Calculated results with some random noise added

## ZnGaInO<sub>4</sub> (space group P2/m), Sn<sub>In</sub>–W<sub>In</sub> complex, ordered mixed crystal
approximate HSE06 hybrid DFT results
E<sub>bind</sub> for Sn<sub>In</sub><sup>•</sup> + W<sub>In</sub><sup>•</sup> -> (Sn<sub>In</sub>–W<sub>In</sub>)<sup>••</sup> (positive if bound): -0.36 eV